Surrogate-model predictions

cubic CaF2 [Fm-3m], Ag–S defect pair (Ag_Ca–S_F) by surrogate HSE06 -> binding energy of the complex (> 0 is attractive) for Ag_Ca^1+ + S_F^3+ ⇌ (Ag_Ca-S_F)^4+ 1.68 eV